Neural-network predictions for possibly hypothetical materials (not first-principles results):

1. Ba2Sr2MgZnS6 [Pnma]: ML-r2SCAN meta-GGA ε_elec from r2SCAN 4.71
2. ZrO2 with a W3Au metal gate: ML-r2SCAN meta-GGA (remark: a learned potential made the glass) work of separation with slabs frozen at the interface geometry 2.00 J/m2
3. Li4Zn3Ti5O16 [Cm, monoclinic]: ML-r2SCAN+U heat of formation -2.60 eV/atom
4. C8H8N2Bi [P2_1/c, monoclinic]: ML-r2SCAN+rVV10 predicted electronic band gap 2.45 eV
5. YMnScAlO6 [P31m, trigonal], Al_Sc, in the growth limit that most favours this defect: ML-r2SCAN with HSE06 band edges (remark: further charges may be stable) midgap formation energy 0.53 eV
6. Rb2TlGaF6 [Fm-3m, cubic]: ML-r2SCAN meta-GGA CBM effective mass 0.89 m0
7. PrEuTiO4 [Cm, monoclinic], H_i: ML-HSE06 hybrid DFT (remark: further charges may be stable; 4f levels left out) (0/+) CTL above the VBM 0.76 eV
8. La0.49Sr0.29Hf0.22O1.465 glass: ML-r2SCAN+rVV10 (remark: a learned potential made the glass) mass density 6.34 g/cm³
9. Ca2TiO4 [Pbam, orthorhombic]: ML-HSE06 hybrid DFT electronic contribution to the dielectric constant 3.99
10. amorphous W80Ti20 oxide: ML-r2SCAN+rVV10 (remark: a learned potential made the glass) Young's modulus of elasticity 43.1 GPa
11. Al2O3 with an Ir3Lu metal gate, with 4.5 interfacial O atoms per nm²: ML-r2SCAN meta-GGA (remark: a learned potential made the glass; this method failed a lab check) EWF 4.64 eV
12. a-SiO2/a-HfO2 interface with Eu–Pm oxide interlayer (cation ratio 75:25): ML-r2SCAN meta-GGA (remark: a learned potential made the glass; this method failed a lab check; the HfO2 is largely crystalline) threshold voltage shift -0.440 V
13. LiZn (111)/MoP2 (010) junction: ML-r2SCAN+rVV10 (remark: this method failed a lab check) work of separation (WoS) 1.52 J/m2
14. Mn4NiIr [P4/mmm]: ML-r2SCAN meta-GGA modulus of rigidity (G) 81 GPa
15. (10-1) Ge5Al2O12 surface [C2/m, monoclinic]: ML-r2SCAN meta-GGA E_ads of CO (r2SCAN) -0.63 eV
16. BaNb2O6 [C2/m, monoclinic]: ML-r2SCAN+U ε_s 16.2
17. K10Hf2MgIn2Mo8O37 [P-1, triclinic]: ML-r2SCAN meta-GGA modulus of rigidity (G) 20.9 GPa
18. Y3InO6 [R-3, rhombohedral], P_i: an ML model of the study of a defect (r2SCAN, against HSE06's band edges) (remark: further charges may be stable) defect formation energy at mid-gap under the most favorable growth conditions 4.70 eV
19. CuSCN [P63mc], Se on N's site: ML-HSE06 hybrid DFT (remark: further charges may be stable) (0/+) CTL above the VBM 0.78 eV
20. Ba3Ti3Cd3Po4Te8 [Ama2, orthorhombic]: ML-r2SCAN+rVV10 CBM effective mass 3.0 m0
21. Zn4B6O12Te [I-43m], neutral Te vacancy, Te-rich: ML-r2SCAN meta-GGA ΔE_f 4.42 eV
22. Pr2PdGa7 [P-4m2, tetragonal]: ML-r2SCAN meta-GGA ω_p 3.58 eV
23. SrWO4 (112) grown on SiGe (110): ML-r2SCAN+rVV10 with HSE06 band edges valence-band edge of SrWO4 above that of SiGe -4.76 eV
24. Li2SrOs2O7 [I4/mmm]: ML-r2SCAN+D4 compression modulus 149 GPa